compound	symmetry	theory	remark	top optical phonon [cm⁻¹]
SrTa4O8	Cm	ML-r2SCAN	without LO-TO splitting	754
Cs2NaScCl6	R-3m	ML-r2SCAN+rVV10	without LO-TO splitting	334
SrCa2Ge2Se5	C2/m	ML-r2SCAN+rVV10	without LO-TO splitting	225
NiCo2O4	I41/amd	ML-r2SCAN+U	without LO-TO splitting	697
Na2CN2	R-3	ML-r2SCAN	without LO-TO splitting	2067
Rb2Mg2PdCl8	C2/m	ML-r2SCAN+rVV10	without LO-TO splitting	372
Sr4Cu3ScO9	Pm-3n	ML-r2SCAN	without LO-TO splitting	651
MgZnTl2F6	Fm-3m	ML-r2SCAN	without LO-TO splitting	463